Tl3SbCl6 in P42/m, (211) surface, from the bulk band edges
functional: ML-r2SCAN+rVV10
ionization energy: 6.2 eV

Be₃Hg₂Se₅ (beryllium mercury selenide) in #119, (100) face, from the bulk band edges
functional: ML-r2SCAN+rVV10
ionization energy: 5.6 eV